Formula  Functional  ΔE<sub>v</sub> (film relative to the substrate) [eV]
Pm-3m Ca3PN(110) on Pbcn AlTaO4(010)  ML-r²SCAN+rVV10 with HSE06 band edges  4.0
P-3m1 MgCl2(0001) on Fm-3m BaSe(100)  ML-r²SCAN+rVV10 with HSE06 band edges  -4.4
CaNb<sub>2</sub>O<sub>4</sub> (010)/BaGeO<sub>3</sub> (001)  ML-r²SCAN+rVV10 with HSE06 band edges  4.9
BP (110)/PbS (100), fit 2  ML-r²SCAN+rVV10 with HSE06 band edges  -0.5
YF<sub>3</sub> (111)/BaO (100)  ML-r²SCAN+rVV10 with HSE06 band edges  -5.2
cubic BN (110)/CuInS<sub>2</sub> (110)  ML-r²SCAN+rVV10 with HSE06 band edges  -1.9
Fm-3m Mg2Ge(110) on Fm-3m BaF2(111), fit 3  ML-r²SCAN+rVV10 with HSE06 band edges  6.7
TiNiSn (110)/OsAl<sub>2</sub> (001), fit 2  ML-r²SCAN+rVV10 with HSE06 band edges  0.2
SnO (001)/GeS (001)  ML-r²SCAN+rVV10 with HSE06 band edges  0.5
NaF (100)/InP (110), fit 2  ML-r²SCAN+rVV10 with HSE06 band edges  -4.5
hexagonal CdSe (10-10)/ZrCoBi (110)  ML-r²SCAN+rVV10 with HSE06 band edges  -1.1
Fm-3m MnSe(100) on Fm-3m LiF(100)  ML-r²SCAN+rVV10 with HSE06 band edges  5.8